Estimated by a model fitted to DFT

Crystal; System; Functional; Remark; Result
β-Si3N4; interstitial O in the first coordination shell of As at a site normally held by N; ML-HSE06; shallow levels aren't counted; (0/-2) level measured from the valence band maximum 3.16 eV
wurtzite GaN; As_N-Hf_Ga pair; estimated HSE06; -; Fermi-level-dependent binding energy at the conduction band's bottom -0.17 eV